barium titanium oxide Ba$_{2}$Ti$_{3}$O$_{8}$ (C2/m, no. 12), neutral titanium vacancy defect (Vac$_{\mathrm{Ti}}$), Ti-rich / ML-r2SCAN+U / energy of formation 12.47 eV
potassium dichloroiodate(I) (P2$_{1}$/c, no. 14), neutral chlorine vacancy defect (Vac$_{\mathrm{Cl}}$), Cl-rich / ML-DFT-r2SCAN / energy of formation 1.66 eV